# Machine-learning estimates for real and hypothetical materials (not first-principles results)

Calculations on CeY7Zr16Sn8 (#35) with ML-r2SCAN meta-GGA yield a bare Drude plasma energy of 2.08 eV.

Calculations on Ag2CoAl (#47) with ML-r2SCAN meta-GGA yield a bare Drude plasma energy of 4.71 eV.

Calculations on NiCo2GaN (#123) with ML-r2SCAN meta-GGA yield a bare Drude plasma energy of 2.88 eV.

With ML-r2SCAN meta-GGA, we obtain for LuZrAl (#189) a bare Drude plasma energy of 2.93 eV.